Surrogate-model predictions

cubic PrB6 (111) covered by fcc Cu (111) was studied in surrogate r2SCAN+rVV10, where its work of separation per unit area equals 2.19 J/m^2.

Within surrogate r2SCAN+rVV10, cubic Ca (100) covered by MAX-phase Ti2GaN (0001) is found to have a work of separation per unit area of 2.16 J/m^2.